Estimates, from a fitted model

# ML-estimated bulk modulus [GPa]
Na(RuSb3)4: 99
SrNiGe2O6 (C2/c): 109
MgMo3O10 (P21): 31.6
Cs9YbCrSb3As3: 15.0
BaF1.94Cl0.06: 56
Fe1.03Cu0.97GeO4: 152
InIO4: 41.9
GdTmCo2Ga: 82
Mg0.12Co0.88O: 174
V9O26 (P2/c): 52
VGa: 145
RhBr2.4Cl0.6: 23.5
BaY2Fe2O7: 148
BaNiAsF (P4/nmm): 64
YCo4P12: 152
Mg2Mo3C: 161